{"compound": "Hf1 O9 Si3 Sr1", "space_group": "P6̄c2", "system": "vacancy on the O sublattice, in the growth that favours it most", "method": "ML-r2SCAN with HSE06 band edges", "remark": "further charges may be stable", "E_form (E_F at midgap) [eV]": 1.26}
{"compound": "stack with a mixed oxide of gadolinium (75%) and barium (25%) between amorphous SiO₂ and amorphous HfO₂", "method": "ML-r2SCAN", "remark": "a learned potential made the glass; this method failed a lab check; the HfO2 is largely crystalline", "Vth change [V]": -0.748}
{"compound": "KCa7YCu7F32", "space_group": "P2", "method": "ML-r2SCAN+U", "modulus of elasticity in shear [GPa]": 31.2}
{"compound": "amorphous Ga74Zn18La8 oxide", "method": "ML-r2SCAN+rVV10", "remark": "a learned potential made the glass", "Young modulus [GPa]": 103}